Estimates for ideal, clean interfaces

According to estimated r²SCAN+rVV10, CaO(100) on a CaSO₄(010) substrate has an interfacial work of separation of 0.49 J m⁻².
At the estimated r²SCAN+rVV10 level, Sn(101) on an InF₃(011̄2) substrate (remark: this method failed a lab check: work of separation) shows an interfacial work of separation of 0.77 J m⁻².
According to estimated r²SCAN+rVV10, P6/mmm YCo5(11-21) on P4/mmm MnAl(001) has an interfacial work of separation of 4.16 J m⁻².
At the estimated r²SCAN+rVV10 level, P63mc ZnO(10-10) on Fm-3m NaH(100) shows an interfacial work of separation of 1.09 J m⁻².
According to estimated r²SCAN+rVV10, ZrIr₃(100) on a fcc Co(100) substrate has an interfacial work of separation of 4.92 J m⁻².
At the estimated r²SCAN+rVV10 level, Co₂MnGa(110) on a NbFeSb(110) substrate (remark: this method failed a lab check: work of separation) shows an interfacial work of separation of 4.22 J m⁻².
At the estimated r²SCAN+rVV10 level, CaCN₂(011̄2) on a Ba₂HfS₄(001) substrate shows an interfacial work of separation of 0.48 J m⁻².
At the estimated r²SCAN+rVV10 level, Sc₂Se₃(001) on a CdZnTe₂(100) [zincblende (110)] substrate shows an interfacial work of separation of 0.38 J m⁻².
At the estimated r²SCAN+rVV10 level, CuPd(110) on Hf-ended SrHfO3(010) (orthorhombic perovskite structure) (remark: this method failed a lab check: a work of adhesion's change between two substrates) shows an interfacial work of separation of 1.39 J m⁻².
At the estimated r²SCAN+rVV10 level, YPt₂(111) on an YbIn(110) substrate shows an interfacial work of separation of 2.91 J m⁻².
At the estimated r²SCAN+rVV10 level, Ag₂BaSnSe₄(010) on a CaMg₂Sb₂(101̄1) substrate shows an interfacial work of separation of 0.41 J m⁻².
According to estimated r²SCAN+rVV10, Ir(110) on a GaSb(110) substrate (remark: this method failed a lab check: work of separation) has an interfacial work of separation of 3.15 J m⁻².
At the estimated r²SCAN+rVV10 level, Sr(111) deposited on Ta-terminated ε-Fe2N-type Ta₂N(0001) (remark: this method has passed no lab check, and failed one on pairs that react) shows an interfacial work of separation of 2.3 J m⁻².
According to estimated r²SCAN+rVV10, PrHg(110) on a Si₃Ge(110) [diamond structure (100)] substrate (remark: this method failed a lab check: work of separation) has an interfacial work of separation of 2.18 J m⁻².
At the estimated r²SCAN+rVV10 level, Fm-3m LaSe(100) on Im-3m Na(110) shows an interfacial work of separation of 0.42 J m⁻².
According to estimated r²SCAN+rVV10, NiAl(110) deposited on C(001) (diamond type) (remark: this method failed its lab check) has an interfacial work of separation of 3.41 J m⁻².
According to estimated r²SCAN+rVV10, W₂C(010) on a TiC(100) substrate has an interfacial work of separation of 3.72 J m⁻².
At the estimated r²SCAN+rVV10 level, Im-3m Nb(100) on C2/m ZnV2O6(10-1) (remark: this method failed a lab check: work of separation) shows an interfacial work of separation of 3.29 J m⁻².
According to estimated r²SCAN+rVV10, Mg₂Si(110) on a ZnAl₂O₄(110) substrate has an interfacial work of separation of 1.4 J m⁻².
At the estimated r²SCAN+rVV10 level, Rh(100) on a tetragonal PbTiO₃(210) substrate (remark: this method failed a lab check: work of separation) shows an interfacial work of separation of 1.88 J m⁻².
At the estimated r²SCAN+rVV10 level, CuZn(110) deposited on TaN-terminated ε-Fe2N-type Ta₂N(112̄1) (remark: this method has passed no lab check, and failed one on pairs that react) shows an interfacial work of separation of 3.1 J m⁻².
At the estimated r²SCAN+rVV10 level, cubic CuI(100) on a RbMnF₃(100) substrate shows an interfacial work of separation of 0.42 J m⁻².
At the estimated r²SCAN+rVV10 level, La(001) deposited on TiO₂(001) (anatase type) (remark: this method failed a lab check: a work of adhesion's change between two substrates) shows an interfacial work of separation of 2.21 J m⁻².
At the estimated r²SCAN+rVV10 level, TmTl(111) on a K₃Sb(0001) substrate (remark: this method failed a lab check: work of separation) shows an interfacial work of separation of 0.7 J m⁻².
According to estimated r²SCAN+rVV10, Ti₃AlC₂(0001) on a SrMg(111) substrate has an interfacial work of separation of 2.24 J m⁻².
According to estimated r²SCAN+rVV10, Fm-3m Na2O(110) on Fd-3m La2Hf2O7(110) has an interfacial work of separation of 1.25 J m⁻².
At the estimated r²SCAN+rVV10 level, NiSb₂(010) on an Ag₂BaGeS₄(110) substrate (remark: this method failed a lab check: work of separation) shows an interfacial work of separation of 0.83 J m⁻².
According to estimated r²SCAN+rVV10, HoMg(100) on a ZrSe₃(001) substrate (remark: this method failed a lab check: work of separation) has an interfacial work of separation of 3.26 J m⁻².
According to estimated r²SCAN+rVV10, TaSi₂(0001) on a LaS(100) substrate has an interfacial work of separation of 2.14 J m⁻².
At the estimated r²SCAN+rVV10 level, NbP(001) on a NaBr(110) substrate (remark: this method failed a lab check: work of separation) shows an interfacial work of separation of 0.81 J m⁻².
At the estimated r²SCAN+rVV10 level, MoN(112̄0) on a Ba₅Ta₄O₁₅(0001) substrate (remark: this method failed a lab check: work of separation) shows an interfacial work of separation of 1.59 J m⁻².
According to estimated r²SCAN+rVV10, CaTi₂O₄(001) on a LaSe(100) substrate has an interfacial work of separation of 1.09 J m⁻².